Estimated by a model fitted to DFT

Q: What does estimated HSE06 give for the B_Si-Pd_Si pair in 4H-SiC (remark: shallow levels aren't counted)?
A: The energy of the 0/-1 transition above the valence band top is 0.74 eV.